Surrogate-model predictions

hexagonal Ti2InN (0001) with a cubic TbHg (100) overlayer was studied in surrogate r2SCAN+rVV10, where its separation work equals 3.27 J/m2.